Machine-learning estimates, not calculations

a film of L10 NbIr(100) on WC-type ZrTe(11-20) was studied in ML-predicted r2SCAN+rVV10, where its ideal work of separation equals 3.22 J m-2.

a film of rhombohedral LiPb(10-11) on monoclinic Nb<sub>2</sub>Se(001) was studied in ML-predicted r2SCAN+rVV10, where its ideal work of separation equals 1.1 J m-2.

a film of tetragonal YB<sub>4</sub>(100) on hexagonal Ti<sub>2</sub>AlC(0001) was studied in ML-predicted r2SCAN+rVV10, where its ideal work of separation equals 3.12 J m-2.

a film of tetragonal Y<sub>2</sub>BiO<sub>2</sub>(101) on monoclinic Ir<sub>4</sub>Si<sub>5</sub>(001) was studied in ML-predicted r2SCAN+rVV10, where its ideal work of separation equals 1.67 J m-2.

a film of C15 YRh<sub>2</sub>(111) on tetragonal Ba<sub>4</sub>As<sub>2</sub>O(101) was studied in ML-predicted r2SCAN+rVV10 (remark: this method failed a lab check: work of separation), where its ideal work of separation equals 1.72 J m-2.

Within ML-predicted r2SCAN+rVV10, Fd-3m YRh2(111) on Cmcm ScGe2(010) is found to have an ideal work of separation of 3.58 J m-2.

a film of FeB-type ZrGe(001) on trigonal CaZn<sub>2</sub>P<sub>2</sub>(0001) was studied in ML-predicted r2SCAN+rVV10 (remark: this method failed a lab check: work of separation), where its ideal work of separation equals 1.66 J m-2.

a film of WC-type MoP(10-10) on monoclinic TaON(11-1) was studied in ML-predicted r2SCAN+rVV10 (remark: this method failed a lab check: work of separation), where its ideal work of separation equals 1.44 J m-2.

Within ML-predicted r2SCAN+rVV10, a film of hexagonal ZrB<sub>2</sub>(11-20) on tetragonal FePt(001) is found to have an ideal work of separation of 4.43 J m-2.

a film of trigonal Ni<sub>2</sub>In<sub>3</sub>(10-10) on α-Mg<sub>3</sub>Sb<sub>2</sub>(10-11) was studied in ML-predicted r2SCAN+rVV10 (remark: this method failed a lab check: work of separation), where its ideal work of separation equals 1.33 J m-2.

Within ML-predicted r2SCAN+rVV10, Cmcm VB(010) on Pm-3m VRh3(100) is found to have an ideal work of separation of 5.89 J m-2.

a film of tetragonal PbClF(001) on cubic Li<sub>3</sub>Sb(100) was studied in ML-predicted r2SCAN+rVV10, where its ideal work of separation equals 0.48 J m-2.